# Predictions of a model fitted to DFT (not first-principles results)

| formula | space group | system | method | remark | result |
|---|---|---|---|---|---|
| amorphous Fe0.6B0.27Zr0.13 | - | - | ML-r²SCAN | a learned potential made the glass | formation energy E_f -0.07 eV atom⁻¹ |
| orthorhombic Y6Si2Bi | Immm | (011) facet | ML-r²SCAN | - | electron work function 3.34 eV |